Learned estimates of DFT results for possibly hypothetical materials (not first-principles results):

With ML-r2SCAN meta-GGA, we obtain for the (110) surface of SrWO4 (P213) a surface energy σ of 0.47 J/m2. With ML-r2SCAN meta-GGA, we obtain for the (01-18) surface of La6Fe6Sb26Pd7 (R3) a surface energy σ of 0.77 J/m2. With ML-r2SCAN meta-GGA, we obtain for the Sn₂Ca₃Ga₉(111) surface (No. 15) a surface energy σ of 0.67 J/m2. With ML-r2SCAN meta-GGA, we obtain for the Zr₂Bi(011) surface (No. 62) a surface energy σ of 1.22 J/m2.